| crystal | method | remark | dielectric constant κ (static) |
|---|---|---|---|
| amorphous Y37Zr36Ti27 oxynitride with 29% N | ML-DFT (r2SCAN) | a learned potential made the glass | 25.0 |
| amorphous 62.1SnO2·13In2O3·24.9WO3 | ML-DFT (r2SCAN) | a learned potential made the glass | 14.7 |
| amorphous Si62Mg38 oxide | ML-DFT (r2SCAN) | a learned potential made the glass | 6.08 |
| amorphous Si72Hf28 oxide | ML-DFT (r2SCAN) | a learned potential made the glass | 6.11 |
| amorphous 41.8P2O5·58.2HfO2 | ML-DFT (r2SCAN) | a learned potential made the glass | 7.7 |
| a-Si45C43O12 (mass density 2.305 g cm⁻³) | ML-DFT (r2SCAN) | a learned potential made the glass | 9.6 |
| amorphous 85.7BaO·10.3Al2O3·4Sc2O3 | ML-DFT (r2SCAN) | a learned potential made the glass | 16.4 |
| a-Bi41C46N13 (mass density 2.467 g cm⁻³) | ML-DFT (r2SCAN) | a learned potential made the glass | 20.7 |
| amorphous 76.4Nb2O5·12.3Ta2O5·11.3WO3 | ML-DFT (r2SCAN) | a learned potential made the glass | 22.4 |
| amorphous Ge74Au26 oxide | ML-DFT (r2SCAN) | a learned potential made the glass | 7.6 |
| amorphous 32.9Al2O3·63TiO2·4.1La2O3 | ML-DFT (r2SCAN) | a learned potential made the glass | 17.8 |
| amorphous 35.1La2O3·28.4ZrO2·24.3SrO·12.2TiO2 | ML-DFT (r2SCAN) | a learned potential made the glass | 22.5 |
| a-As21Te50S29 | ML-DFT (r2SCAN) | a learned potential made the glass | 22.2 |
| amorphous 71BaO·29Al2O3 | ML-DFT (r2SCAN) | a learned potential made the glass | 13.1 |
| amorphous 58.8TiO2·17.6La2O3·23.5TeO2 | ML-DFT (r2SCAN) | a learned potential made the glass | 24.1 |
| amorphous Hf68Nb32 oxide | ML-DFT (r2SCAN) | a learned potential made the glass | 20.3 |